Predictions of a model fitted to DFT for known or invented materials

We ran ML-r2SCAN on Cs3Rb2PbF9 (P-3m1) and found that its estimated VBM–CBM gap is 3.30 eV.

We ran ML-r2SCAN on Fe2Ni3Ge (Fd-3m) and found that its estimated VBM–CBM gap is 0.00 eV.

We ran ML-r2SCAN on La6Ge2Si (Immm) and found that its estimated VBM–CBM gap is 0.00 eV.

When Co4Rh5Pt (P-3m1) is calculated with ML-r2SCAN, the estimated VBM–CBM gap is 0.00 eV.

When MnGeSi2N5 (Cm) is calculated with ML-r2SCAN, the estimated VBM–CBM gap is 0.79 eV.

When ZnAlAsS (R3m) is calculated with ML-TASK, the estimated VBM–CBM gap is 2.70 eV.

When La2NiIn2 (C2/m) is calculated with ML-r2SCAN, the estimated VBM–CBM gap is 0.00 eV.

When CsGa6 (P-3m1) is calculated with ML-r2SCAN+rVV10, the estimated VBM–CBM gap is 0.00 eV.

When AuSn3As (C2/m) is calculated with ML-r2SCAN+rVV10, the estimated VBM–CBM gap is 0.00 eV.

We ran ML-PBEsol on Ti3SnMoP3 (P21) and found that its estimated VBM–CBM gap is 0.00 eV.

We ran ML-r2SCAN on Th3O4H4 (P2_1/m) and found that its estimated VBM–CBM gap is 3.02 eV.

We ran ML-r2SCAN on MoCo2Zn (P4/mmm) and found that its estimated VBM–CBM gap is 0.00 eV.